At the ML-DFT-r2SCAN level, La2SeC (space group Immm) shows an E_coh per atom of 5.76 eV/atom.
According to ML-DFT-r2SCAN, AlMnBO4 (space group Pnma) has a longitudinal sound velocity vL of 8.58 km/s.